Predictions of a model fitted to DFT (not first-principles results).

Within ML-r²SCAN+SOC, C<sub>11</sub>H<sub>13</sub>BrO<sub>2</sub>Se [Cc, No. 9] is found to have a valence spin splitting coefficient α of 0.0989 eV Å.